Surrogate-model predictions

ML-estimated r2SCAN+rVV10 run on P4mm BaTiO3(100) on P21/c ZnAs2(100) finished: work of separation = 0.56 J/m^2
ML-estimated r2SCAN+rVV10 run on niobium gallium carbide (10-10)/LuNiSb (110) stack (remark: this method failed a lab check: work of separation) finished: work of separation = 1.98 J/m^2
ML-estimated r2SCAN+rVV10 run on AuSn4 (110)/silver thiophosphate (100) stack (remark: this method failed a lab check: work of separation) finished: work of separation = 0.78 J/m^2
ML-estimated r2SCAN+rVV10 run on Pm-3m HfRu(110) on Pm-3m KTaO3(110) (remark: this method failed a lab check: work of separation) finished: work of separation = 2.16 J/m^2
ML-estimated r2SCAN+rVV10 run on P63/mmc Ru(10-10) on Pnma SrZnO2(001) (remark: this method failed a lab check: work of separation) finished: work of separation = 2.03 J/m^2
ML-estimated r2SCAN+rVV10 run on P4/mmm Ba2Nb5O9(001) on Pm-3m YMg(110) finished: work of separation = 1.77 J/m^2
ML-estimated r2SCAN+rVV10 run on NbPd3 (112)/hafnium (10-10) stack finished: work of separation = 4.24 J/m^2
ML-estimated r2SCAN+rVV10 run on silicon ditelluride (01-11)/hafnium (10-11) stack finished: work of separation = 2.86 J/m^2
ML-estimated r2SCAN+rVV10 run on lead (001) on top of B-terminated ditungsten boride (001) (remark: this method has passed no lab check, and failed one on pairs that react) finished: work of separation = 1.43 J/m^2
ML-estimated r2SCAN+rVV10 run on Fm-3m YSe(100) on P63/mmc Co(10-10) finished: work of separation = 2.45 J/m^2
ML-estimated r2SCAN+rVV10 run on Fm-3m ScSe(100) on Cc Ga2S3(010) (remark: this method failed a lab check: work of separation) finished: work of separation = 0.84 J/m^2
ML-estimated r2SCAN+rVV10 run on cadmium telluride (100)/hafnium germanate (001) stack finished: work of separation = 0.41 J/m^2